trigonal Ta$_5$Al$_7$ [P31m] by ML-r2SCAN → elastic tensor component C$_{13}$ 85 GPa
hexagonal Fe$_3$Sc$_2$MgBa$_4$C$_2$ [P-6m2] by ML-r2SCAN → elastic tensor component C$_{13}$ 13 GPa
tetragonal Sn$_3$CaSr$_2$Te$_6$ [P4/mmm] by ML-r2SCAN+rVV10 → elastic tensor component C$_{13}$ 23 GPa
tetragonal PtRhRu$_2$ [P4mm] by ML-r2SCAN → elastic tensor component C$_{13}$ 201 GPa
C6H4Ba2CuN2S [P21/m] by ML-r2SCAN+rVV10 → elastic tensor component C$_{13}$ 24 GPa
orthorhombic Al$_4$MgS$_7$ [Pmn2$_1$] by ML-r2SCAN → elastic tensor component C$_{13}$ 11 GPa
ScLa4Zn5 [P4/mmm] by ML-r2SCAN → elastic tensor component C$_{13}$ 43 GPa
rhombohedral GaRh$_4$Ag$_3$ [R-3m] by ML-r2SCAN → elastic tensor component C$_{13}$ 115 GPa
hexagonal Ag$_6$BaGe$_4$ [P-6] by ML-r2SCAN → elastic tensor component C$_{13}$ 55 GPa
tetragonal ordered LaRh$_2$Sn$_{0.5}$Ge$_{1.5}$ [P-4m2] by ML-r2SCAN → elastic tensor component C$_{13}$ 115 GPa
trigonal Pd$_6$Ir$_2$Cu$_2$Fe$_4$Mn [P3m1] by ML-r2SCAN → elastic tensor component C$_{13}$ 120 GPa
CsRb2Ag2Cl7 [I4/mmm] by ML-r2SCAN+rVV10 → elastic tensor component C$_{13}$ 20 GPa
monoclinic BiMg$_2$ [C2/m] by ML-r2SCAN → elastic tensor component C$_{13}$ 28 GPa
hexagonal PdYP [P-62m] by ML-r2SCAN → elastic tensor component C$_{13}$ 88 GPa
Sr2Mg4NbGe3 [P-4m2] by ML-r2SCAN → elastic tensor component C$_{13}$ 33 GPa
orthorhombic Ag$_2$SrSe$_2$ [Pnma] by ML-r2SCAN → elastic tensor component C$_{13}$ 39 GPa